Machine-learning estimates, not calculations

Fm-3m Al(111) on R-3m Ba3P2O8(0001) was studied in ML-estimated r2SCAN+rVV10 (remark: this method failed a lab check: work of separation), where its ideal work of separation equals 0.32 J/m².